| Formula | Symmetry | Functional | Wavenumber of the most intense infrared band [cm-1] |
|---|---|---|---|
| RbErZnSe3 | Cmcm | ML-r2SCAN+rVV10 and r2SCAN | 132 |
| Ba2MnCoSi2Se2O13 | P-1 | ML-r2SCAN+U and HSE06 | 837 |
| monoclinic SrH2P2O7 | C2/c | ML-r²SCAN | 2833 |
| triclinic Ca2FeSeO6 | P-1 | ML-r2SCAN+U and HSE06 | 457 |